Values estimated by a neural network for known or invented materials

[ML-r2SCAN+rVV10 with HSE06 band edges] P63/mmc WSe2(0001) on F-43m TiCoSb(110): valence band lineup (WSe2 measured from TiCoSb) = -0.3 eV
[ML-r2SCAN+rVV10 with HSE06 band edges] F-43m CdSe(111)A on R-3m Al4C3(0001): valence band lineup (CdSe measured from Al4C3) = -0.3 eV